These calculated values have been blurred a little, so none is exact.

Applied to the Ga_Si defect coordinated to 2 Ge and 2 Si at site 1 in plane 1 of Si0.5Ge0.5/a-Ti0.50(Si,Ge)0.50 junction sample 11, approximate r²SCAN (VASP, relaxed, k points: 6) gives the change in electron barrier height (ΔΦ_B,n) as 0.51 eV.
The short answer is that the approximate HSE06 with spin–orbit coupling change in electron barrier height (ΔΦ_B,n) for the B-doped a-Ti0.50Si0.50/Si contact (sample 14, dopant on Si site 2 in the film, coordination 4 Ti + 2 Si) is 0.1 eV.
For sample 21 of the junction between Si0.5Ge0.5 and amorphous Ti0.50(Si,Ge)0.50 with Sb-for-Ge substitution in plane 1 (site 3, first coordination shell: 1 Ti, 3 Si), the approximate r²SCAN (VASP, relaxed, spin orbit: False) change in electron barrier height (ΔΦ_B,n) is 0.0 eV.
The approximate HSE06 with spin–orbit coupling functional places the change in electron barrier height (ΔΦ_B,n) for the B-for-Si substitution in layer 1 of a-Ti0.50Si0.50/Si interface sample 13 (site 1, NN: 2 Ti + 3 Si) at 0.00 eV.
For the As-doped a-Y0.33Si0.67/Si contact (sample 4, dopant on Si site 3 in the film, coordination 3 Y + 3 Si), the change in electron barrier height (ΔΦ_B,n) expected from approximate r²SCAN (Ansatz, on VASP's structure) is about 0.05 eV.
